Output of a DFT surrogate for real and hypothetical materials (not calculations):

We ran ML-HSE06 on In3AlBi4 (space group P-43m) and found that its predicted energy gap is 0.0 eV.

When Al2Si3C2 (space group Imma, #74) is calculated with ML-HSE06, the predicted energy gap is 0.2 eV.

We ran ML-HSE06 on Ag2Na2Se5 (space group C2/m) and found that its predicted energy gap is 0.0 eV.

We ran ML-HSE06 on PdCd2ScS4 (space group Cm, #8) and found that its predicted energy gap is 0.4 eV.

We ran ML-DD-r2SCANH with spin-orbit coupling on RbK3Li12Ge4O16 (space group I4/m, #87) and found that its predicted energy gap is 8.0 eV.

We ran ML-HSE06 on C3H7IrO4 (space group Pna21) and found that its predicted energy gap is 4.3 eV.

We ran ML-HSE06 on Ti7Nb2GaC9 (space group R-3m, #166) and found that its predicted energy gap is 0.0 eV.

We ran ML-HSE06 on AlAg12O3F4 (space group P2/m) and found that its predicted energy gap is 0.0 eV.